Estimated by a model fitted to DFT

- wurtzite GaN, Sc_Ga-Si_N complex: surrogate HSE06 complex binding energy, Sc_Ga(0) + Si_N(+5) → Sc_Ga–Si_N(+5) 0.7 eV
- Si3N4, diffusing Zr interstitials carrying total charge 0, β-phase: ML-HSE06 rate-limiting migration barrier 0.57 eV
- HfO2 (Pca21), C on O's site next to K on Hf's site: ML-predicted HSE06 (remark: shallow levels aren't counted) E_C − ε(+3/+1) 3.23 eV
- ZB GaAs, complex of an extra Li atom between lattice sites and C at an interstitial site at nearest-neighbour separation: surrogate HSE06 charge-neutral pair binding energy 1.09 eV
- tetragonal SrTiO3, one C atom in place of a host Ti atom and the Ca_Ti substitutional defect on neighbouring sites: surrogate HSE06 binding energy (Fermi level at mid-gap) 0.39 eV
- zinc-blende GaP, 1NN complex of an interstitial H atom with the Co interstitial: estimated HSE06 (remark: shallow levels aren't counted) transition level above valence band (+2/0) 0.65 eV
- 3C-SiC (F-43m), complex of Cl on the C site and P on the Si site: surrogate HSE06 equilibrium binding energy at the valence band's top -2.1 eV
- zinc-blende SiGe (F-43m), complex of substitutional As on the Si site and Si substituting for Ge at nearest-neighbour separation, an ordered alloy: ML-predicted HSE06 binding energy (Fermi level at the conduction band's bottom) 0.31 eV